{"formula": "Th4ZnS7Br8", "sg": "P21", "xc": "ML-r2SCAN + SOC", "spin-splitting energy ΔE (VB) [meV]": 1.61}